# Predictions of a model fitted to DFT for materials that may not exist

ML-r2SCAN+rVV10 gives a-Si₂₅.₅Zr₆.₇B₁.₃O₆₆.₄ (remark: a learned potential made the glass) an E-modulus of 65 GPa.
ML-DFT (r2SCAN) gives a dilute Sc impurity in Nb (space group Im3̄m) an enthalpy of solution from the pure element of 0.56 eV.
an ML model of a learned potential predicts that amorphous As oxynitride with 12% N has a density of 3.76 g/cm³.
ML-DFT (r2SCAN) predicts that a-Sc₁₃.₆La₁₃.₆Al₁₂.₈O₆₀ (remark: a learned potential made the glass) has a predicted E_g including tail states of 4.07 eV.
ML-r2SCAN+U predicts that EuMn(SO4)2 (space group C2/m) has a Drude plasma energy ħΩ_p of 0.31 eV.
ML-r2SCAN with HSE06 band edges gives a vacancy on the Lu sublattice in Lu₁₀Fe₂Te₉S₈ (space group P3̄m1) (at the defect's most favorable μ limit) (remark: further charges may be stable) an E_form (E_F at midgap) of 0.80 eV.
ML-DFT (r2SCAN) predicts that paired Mg-on-Pb and Pb-on-Mg antisites in Mg₈Pb₃ (space group R3̄m) (charge: 0) has a site-exchange energy for two neighboring atoms of 0.71 eV.
ML-hybrid DFT (HSE06) predicts that K₂Se₃ (space group Cmc2₁) has a predicted energy band gap of 1.47 eV.
ML-r2SCAN+rVV10 predicts that Ca₂PbTe₃ (space group I4/mmm) has an effective mass of electrons of 0.223 m_e.
ML-r2SCAN+rVV10 predicts that Y₈PTe₄S₃ (space group R3̄m) has a Drude plasma energy ħΩ_p of 2.61 eV.
ML-r2SCAN+rVV10 predicts that Ca₂ZnSbAs (space group Cmc2₁) (temperature: 300 K) has a lattice thermal conductivity κ_pure of isotopically pure material of 2.05 W/(m·K).
ML-hybrid DFT (HSE06) gives amorphous Y51Al40Si9 oxide (remark: a learned potential made the glass) a predicted E_g including tail states of 5.25 eV.
ML-r2SCAN+rVV10 predicts that (H₃O)₂HfF₆ (space group C2/c) has a modulus of rigidity (G) of 20.2 GPa.
ML-DFT (r2SCAN) gives Lu₉Tl₂₀Au₃ (space group Cmcm) a Drude plasma energy ħΩ_p of 3.08 eV.
ML-r2SCAN+U gives a neutral vacancy on the O sublattice in orthorhombic BiCrO₃ (O-rich chemical potentials) a formation enthalpy of 4.44 eV.
ML-DFT (r2SCAN) gives La₃PtIn₃Sn₂ (space group Pm) a bulk elastic modulus of 65 GPa.
ML-r2SCAN with HSE06 band edges predicts that Mg on Bi's site in MgCdBiSb3 (space group P1) (remark: further charges may be stable) has a (0/+) charge transition level above the VBM of 0.13 eV.
ML-DFT (r2SCAN) gives Lu6UO12 (space group R-3) a directionally averaged lattice thermal conductivity κ_l at 300 K for a monoisotopic composition (Peierls–Boltzmann equation, r2SCAN) of 4.9 W/(m·K).
ML-DFT (r2SCAN) predicts that Cr4AuGeC2 (space group P-6m2) has a bulk elastic modulus of 143 GPa.
ML-DFT (r2SCAN) predicts that the Ti(S) alloy at 900 K has a Gibbs energy of GB segregation of -0.47 eV.
ML-DFT (r2SCAN) gives the (311) surface of Cs2MoO3 (space group Cmcm) a surface formation energy of 0.31 J/m2.
ML-DFT (r2SCAN) gives a-Sn₂₄.₃Al₈.₄Bi₂.₅O₆₄.₉ (remark: a learned potential made the glass) a static dielectric constant of 14.1.
ML-hybrid DFT (HSE06) gives Cs₆K₄Ni₅Te₁₀ (space group C2/m) a predicted energy band gap of 1.56 eV.
ML-DFT (r2SCAN) predicts that Rh3PtGa2 (space group P2/m) has a Drude plasma energy ħΩ_p of 4.49 eV.